Compound, Space group, Case, Method, E_vac − E_F [eV]
MgPdPt4As, P4/mmm, (001) surface, ML-r2SCAN, 5.24